Estimates, from a fitted model

For each compound: ML-estimated lattice constant a [Å]; ML-estimated highest phonon frequency ω_max [meV]; ML-estimated thermal conductivity k [W/(m K)]; ML-estimated bulk modulus [GPa]; ML-estimated enthalpy of formation [eV atom⁻¹]
trigonal Na2PdN2 (P-3m1, No. 164) = 4.53 105 5.6 58 -0.16
cubic Hg3Te2F2 (I213, No. 199) = 8.7 36.4 0.455 36.2 -0.84
cubic Mg4Pt7As6 (Im-3m, No. 229) = 8.3 36.5 6.4 134 -0.59
SmBiP2O8 (I41/amd) = 7.6 135 2.03 97 -2.66
cubic ordered CaTe0.25S1.75 (F-43m, No. 216) = 8.5 50.0 1.62 49.9 -1.58
tetragonal Ba2Hf6BCl17 (I4/m, No. 87) = 11.9 64.2 1.01 33.6 -2.11
Zn(BH4)2 (P42nm) = 7.6 326 2.82 14.1 -0.04
cubic Rb1.4LiFeH0.6C6N6 (Fm-3m, No. 225) = 10.2 316 1.60 26.3 -0.14
rhombohedral SrNa2SiS4 (R3c, No. 161) = 8.5 66.0 1.35 35.0 -1.55
trigonal Cu0.18SnSe1.8O0.2 (P-3m1, No. 164) = 6.20 50.6 0.96 40.6 -0.48
cubic V4ZrN3 (Fm-3m, No. 225) = 4.63 69.4 19.0 235 -1.17
tetragonal MgSc2Ge2 (P4/mbm, No. 127) = 7.1 39.4 16.0 83 -0.78
tetragonal Mg2P0.72Ir4.3Al0.7B2 (P4/mbm, No. 127) = 10.6 86.1 17.9 219 -0.61